Estimates for ideal, clean interfaces

| formula | method | remark | work of separation W_sep [J/m²] |
|---|---|---|---|
| Pd₃S(001) [Cmcm] grown on MoTe₂(001) [P2₁/m] | ML-predicted r2SCAN+rVV10 | - | 1.28 |
| Li₂CO₃(001) with a Ca(001) overlayer | ML-predicted r2SCAN+rVV10 | this method failed a lab check: a work of adhesion's change between two substrates | 0.62 |
| Ni₃Sn₄(100) [C2/m] grown on SrTiN₂(001) [P4/nmm] | ML-predicted r2SCAN+rVV10 | this method failed a lab check: work of separation | 1.91 |
| ZrRu(110) [Pm3̄m] grown on KLaTe₂(101̄1) [R3̄m] | ML-predicted r2SCAN+rVV10 | this method failed a lab check: work of separation | 1.18 |
| RuAl(111) [Pm3̄m] grown on NdCuS₂(001) [P2₁/c] | ML-predicted r2SCAN+rVV10 | this method failed a lab check: work of separation | 2.49 |
| CoSi₂(111) [Fm3̄m] grown on ZrW₂(111) [Fd3̄m] | ML-predicted r2SCAN+rVV10 | - | 4.68 |
| Fm-3m VH2(111) on Pm-3m ScPd3(100) | ML-predicted r2SCAN+rVV10 | - | 2.53 |
| Ta₂C(0001) [P3̄m1] grown on ScSi(111) [Cmcm] | ML-predicted r2SCAN+rVV10 | - | 3.94 |
| Zr(0001) on Si-ended Ti3SiC2(0001) (312 MAX structure) | ML-predicted r2SCAN+rVV10 | this method has passed no lab check, and failed one on pairs that react | 4.36 |
| Fm-3m Ag(110) on P63/mmc AuSn(10-11) | ML-predicted r2SCAN+rVV10 | - | 1.91 |
| MgF₂(101) with a Ti(0001) overlayer | ML-predicted r2SCAN+rVV10 | this method failed a lab check: a work of adhesion's change between two substrates | 1.16 |
| Pt₃Te₄(0001) [R3̄m] grown on RbAu(110) [Pm3̄m] | ML-predicted r2SCAN+rVV10 | this method failed a lab check: work of separation | 0.58 |
| OsB₂(210) with an Au(111) overlayer | ML-predicted r2SCAN+rVV10 | this method has passed no lab check, and failed one on pairs that react | 2.36 |
| Pm-3n Cr3Si(100) on Fm-3m PbSe(100) | ML-predicted r2SCAN+rVV10 | this method failed a lab check: work of separation | 2.29 |
| TiSi₂(001) [Fddd] grown on SrIn₂P₂(0001) [P6₃/mmc] | ML-predicted r2SCAN+rVV10 | this method failed a lab check: work of separation | 1.85 |
| Ni₃Se₂(011̄2) [R32] grown on CuInSe₂(101) [I4̄2d] | ML-predicted r2SCAN+rVV10 | this method failed a lab check: work of separation | 0.46 |